Surrogate-model predictions

Formula	Symmetry	Case	Theory	Remark	Result
SiC	F-43m	Lu migration by the vacancy mechanism, 3C, on Si's site, paired with a vacancy of Si, charge +1	ML-predicted r2SCAN	-	migration barrier 6.13 eV
zinc-blende Si₀.₅Ge₀.₅	F4̄3m	Pd–Sn defect pair (Pd_{Ge}–Sn_{Ge}), ordered mixed crystal	ML-HSE06	-	complex binding energy (positive = bound) for EF at the VBM 0.1 eV
m-hafnia	-	Cu–Mn defect pair (Cuᵢ–Mnᵢ)	surrogate HSE06	-	complex binding energy (positive = bound) for neutral pair from neutral constituents 1.47 eV
cubic Y₂O₃ (yttria)	Ia3̄	Na interstitial migration, bixbyite, 1+ charge state	ML-estimated r2SCAN	-	migration barrier 1.35 eV
beta-silicon nitride	P6₃/m	N–Sn defect pair (N_{Si}–Sn_{Si})	ML-predicted HSE06	-	complex binding energy (positive = bound) for (N_{Si}-Sn_{Si}) (q = 0) from N_{Si} (q = 0) + Sn_{Si} (q = 0) 0.54 eV
hexagonal lanthana	P3̄m1	B–Fe defect pair (B_{La}–Fe_{La})	ML-estimated HSE06	shallow levels aren't counted	(-/3-) CTL above the VBM 4.58 eV
sapphire (aluminum oxide)	-	Be–Fe defect pair (Be_{Al}–Fe_{Al})	ML-estimated HSE06	-	complex binding energy (positive = bound) for neutral pair from neutral constituents 0.75 eV
wurtzite GaN	P63mc	Si on Ga's site next to Y on Ga's site	ML-HSE06	-	complex binding energy (positive = bound) for EF at midgap 0.14 eV
rutile tin dioxide	P4₂/mnm	Al–Be defect pair (Al_{Sn}–Be_{Sn})	ML-HSE06	shallow levels aren't counted	(2+/+) CTL above the VBM 0 eV
cubic BAs	F-43m	interstitial Fe next to interstitial N	ML-predicted HSE06	-	complex binding energy (positive = bound) for (Feᵢ-Nᵢ) (q = -1) from Feᵢ (q = 0) + Nᵢ (q = -1) 0.9 eV
diamond cubic Si	Fd-3m	Ag on Si's site next to Te on Si's site	surrogate HSE06	-	complex binding energy (positive = bound) for (Ag_{Si}-Te_{Si}) (q = +2) from Ag_{Si} (q = 0) + Te_{Si} (q = +2) 0.98 eV
HfZrO4	Pc	Hf on Zr's site next to Mg on Hf's site, an ordered alloy	estimated HSE06	shallow levels aren't counted	(0/2-) CTL below the CBM 4.48 eV